# Approximate values from a learned model for real and hypothetical materials (not simulated directly)

At the ML-r²SCAN+rVV10 with HSE06 band edges level, fcc Cu(100)/hexagonal SrAgP(101̄0) (remark: this method failed a lab check) shows an n-type Schottky barrier of 0.97 eV. At the ML-r²SCAN+rVV10 with HSE06 band edges level, cubic NbN(100)/rhombohedral Te₄O₉(0001) (remark: this method failed a lab check) shows an n-type Schottky barrier of 0.49 eV.